These calculated values have been blurred a little, so none is exact

Ge (Fd-3m), migration of interstitial chromium, diamond-cubic, charge +1, unpaired electrons: 5
functional: approximate r2SCAN
migration barrier (in all three dimensions): 0.48 eV

CdTe (F-43m), -1 state of Br interstitial, zinc-blende
functional: approximate r2SCAN
kinetic barrier to long-range diffusion (in all three dimensions): 0.89 eV

ZnO (P63mc), Ti_Zn–V_Zn pair, q = 0, wurtzite
functional: approximate r2SCAN
migration energy (within the (0 0 1) plane): 1.64 eV

BN (F-43m), Mn_i carrying total charge 0, zinc-blende, unpaired electrons: 1
functional: approximate r2SCAN
remark: If the spin changes on the way, to 3 unpaired electrons, the barrier in r2SCAN could be as low as 1.60 eV; If the spin changes on the way, to 3 unpaired electrons, the barrier in HSE06 could be as low as 1.38 eV
long-range migration barrier (in all three dimensions): 1.39 eV

InP (F-43m), interstitial Ge diffusion, zinc-blende, charge +2
functional: approximate r2SCAN
diffusion barrier (in all three dimensions): 1.45 eV

MoS2, diffusing N interstitials carrying total charge -1, bulk 2H
functional: approximate r2SCAN
activation energy for migration (within the (0 0 1) plane): 2.91 eV

ZrO2, mobile interstitial Sb carrying total charge +5, monoclinic
functional: approximate r2SCAN
remark: r2SCAN's barrier changed by -0.31 eV from the smaller supercell to the larger, so it may not be converged in the cell's size
migration barrier (along [1 0 1]): 2.11 eV

Si3N4 (P63/m), interstitially diffusing Ge in the +2 charge state, β-phase
functional: approximate HSE06
migration barrier (along [0 0 1]): 0.04 eV

GaP (F-43m), interstitially diffusing Br, q = +1, zinc-blende
functional: approximate r2SCAN
migration barrier (in all three dimensions): 1.4 eV

HfO2, interstitially diffusing B with charge -1, polar orthorhombic
functional: approximate HSE06
hopping barrier for long-range diffusion (along [1 0 0]): 0.96 eV

TaN (P-6m2), Co hopping via vacancies, WC-type, on Ta's site, paired with a vacancy of Ta
functional: approximate r2SCAN
migration barrier (within the (0 0 1) plane): 2.8 eV